# Predictions of a model fitted to DFT for real and hypothetical materials (not calculations)

When AgGe<sub>4</sub>Se<sub>4</sub>S in P4/mbm, tetragonal is calculated with ML-r2SCAN+rVV10, the cohesive energy is 3.47 eV/atom.
We ran ML-r2SCAN on Sn<sub>2</sub>Ru<sub>3</sub>La<sub>2</sub> in C2/m, monoclinic and found that its cohesive energy is 5.17 eV/atom.